Estimates, from a fitted model

For each compound: ML-estimated bandgap [eV]; ML-estimated high-frequency dielectric constant; ML-estimated atomic volume [Å³]; ML-estimated bulk modulus [GPa]; ML-estimated hardness [GPa]
Sb₂Se₂.₁₁S₀.₈₉: 1.3, 14.8, 26.2, 29.4, 0.75
GdMo₀.₉₆W₀.₀₄O₄Cl: 3.3, 3.75, 17.31, 64, 3.51
Rb₂TiK₀.₀₄Cu₁.₉₆S₄: 2.2, 5.00, 23.1, 35.2, 2.69
K2 Re1 Sb9: 0.55, 13.9, 32.6, 24.1, 1.74
Cu2ZnSn0.3Ge0.7O4: 1.8, 4.55, 12.37, 109, 4.81
Br1 O4 Pr1 Sb2 (P4/mmm): 2.1, 5.5, 17.27, 70, 3.26
GeS0.89Se0.11: 1.5, 11.3, 21.0, 36.5, 1.49
Rb2 Se2 Zn1 (Ibam): 3.4, 3.83, 32.3, 22.7, 0.78